Machine-learning estimates for known or invented materials:

crystal  theory  remark  Young's modulus (Y) [GPa]
iron-tantalum-phosphorus metallic glass (65 at.% Fe, 17 at.% Ta and 18 at.% P)  ML-r2SCAN  a learned potential made the glass; the modulus is about 15% above a fully relaxed glass's  156